# Properties predicted by machine learning for known or invented materials (not first-principles results)

compound & space group & method & result \\
\hline
junction between InₓGa₁₋ₓAs (x = 0.9375) and InₓGa₁₋ₓSb (x = 0.75) grown on In₀.₄₃₇₅Ga₀.₅₆₂₅Sb(001) & - & ML-HSE06 + SOC & estimated band gap of In₀.₇₅Ga₀.₂₅Sb 0.125 eV \\
AlSc₃N₄ & I4/mmm & ML-r2SCAN & conduction-band effective mass parallel to the ab plane 0.265 m0 \\